Surrogate-model predictions

compound & theory & remark & work of separation [J/m^2] \\
\hline
tungsten carbide (10$\bar{1}$0) (P$\bar{6}$m2)/tin(101) (I4$_1$/amd) interface & ML-predicted r2SCAN+rVV10 & - & 2.11 \\
V$_3$B$_4$(110) (Immm)/iridium monosilicide (101) (Pnma) interface & ML-predicted r2SCAN+rVV10 & - & 3.62 \\
ScAuSn(110) (F$\bar{4}$3m)/barium titanate (110) (P4mm) interface & ML-predicted r2SCAN+rVV10 & - & 1.62 \\
trititanium aluminide (10$\bar{1}$0) (P6$_3$/mmc)/hafnium(0001) (P6$_3$/mmc) interface & ML-predicted r2SCAN+rVV10 & - & 4.16 \\
K$_2$Pt(110) (Fm$\bar{3}$m)/cesium oxide (0001) (R$\bar{3}$m) interface & ML-predicted r2SCAN+rVV10 & - & 0.26 \\
P21/m TaSe3(001) on Pm-3m MgPd(100) & ML-predicted r2SCAN+rVV10 & - & 1.56 \\
Sc(0001) on V-ended VB2(0001) (aluminium diboride structure) & ML-predicted r2SCAN+rVV10 & this method has passed no lab check, and failed one on pairs that react & 3.76 \\
vanadium diboride (10$\bar{1}$1) (P6/mmm)/NbRh$_3$(110) (Pm$\bar{3}$m) interface & ML-predicted r2SCAN+rVV10 & - & 4.19 \\
ZrPtGe(001) (Pnma)/yttrium fluoride (101) (Pnma) interface & ML-predicted r2SCAN+rVV10 & this method failed a lab check: work of separation & 0.87 \\
NbIr(110) (P4/mmm)/Pd$_{20}$Te$_7$(01$\bar{1}$2) (R$\bar{3}$) interface & ML-predicted r2SCAN+rVV10 & - & 3.72 \\
lead sulfide (100) (Fm$\bar{3}$m)/silicon carbide (110) (F$\bar{4}$3m) interface & ML-predicted r2SCAN+rVV10 & - & 1.11 \\
Y$_2$BiO$_2$(001) (I4/mmm)/copper(I) sulfide (100) (P4$_3$2$_1$2) interface & ML-predicted r2SCAN+rVV10 & this method failed a lab check: work of separation & 2.73 \\